Estimated by a model fitted to DFT

trigonal SnS2(0001) grown on monoclinic ZnAs2(010) by ML-estimated r2SCAN+rVV10 => interfacial work of separation 0.16 J/m²
cubic Ni3Si(111) grown on SiO2(101) [P41212] by ML-estimated r2SCAN+rVV10 (remark: this method failed a lab check: work of separation) => interfacial work of separation 2.22 J/m²
Fm-3m NbN(100) on Pnnm PtGe2(101) by ML-estimated r2SCAN+rVV10 => interfacial work of separation 1.99 J/m²
cubic Ta(110) grown on hexagonal LaGa2(10-11) by ML-estimated r2SCAN+rVV10 => interfacial work of separation 2.91 J/m²